Approximate values: calculated results with some random noise added.

Modelling W on Hf's site next to a vacancy of O in monoclinic HfO2 (P21/c) with approximate PBE0, one finds that the binding energy for (W_Hf-V_O)[0] formed from W_Hf[0] + V_O[0] (> 0 is attractive) is 0.59 eV.
[approximate HSE06 + SOC] The ΔEc (In0.8125Ga0.1875P relative to In0.6875Ga0.3125As) for the junction between Ga0.3125In0.6875As and Ga0.1875In0.8125P on a (110) InP substrate is 0.4 eV.
Next is Ga_Zn-V_In in monoclinic IGZO (InGaZnO4) (P2/m, no. 10, ordered alloy phase) (remark: Ga_Zn–v_In(+2) can rearrange into a lower defect; the host may rearrange around Ga_Zn–v_In(+2); a lower state of Ga_Zn–v_In(+2) may be missing; Ga_Zn–v_In can rearrange into a lower defect; the host may rearrange around v_In(0)), where approximate HSE06 puts the binding energy for Fermi energy at the valence band edge (> 0 is attractive) at about 0.12 eV.
This section concerns vacancy-mediated Pt diffusion on the W sublattice in cubic tungsten (W) (Im-3m, no. 229, bcc), whose solute-vacancy binding energy (positive = attractive) in approximate r2SCAN is about 0.87 eV.
The short answer is that the approximate r2SCAN (Ansatz, on a learned potential's structure, mesh ang: 32) segregation energy per point defect for W Σ3(112) GB (3× cell, F_i at site 1, Si_i at site 3, S_W at the compressed site) is about -0.3 eV.
The approximate r2SCAN functional places the metastable (-1/-2) defect level above the top of the valence band for V_Hf-H_i in monoclinic ordered Hf0.5Zr0.5O2 (Pc, no. 7, ordered alloy phase) at 1.50 eV.
Method: approximate r2SCAN; property: metastable (+1/0) defect level above the top of the valence band; structure: Ge_La-Si_La in hexagonal lanthanum oxide (P-3m1, no. 164); value: 1.68 eV.
Estimated (+2/+1) defect level above the top of the valence band for As_N-S_N in hexagonal gallium nitride (approximate r2SCAN): -0.34 eV.
The approximate r2SCAN+rVV10 with HSE06 band edges functional places the ΔEc (WTeS relative to MoSe2) for 1L-WTeS/1L-MoSe2 at -0.4 eV.
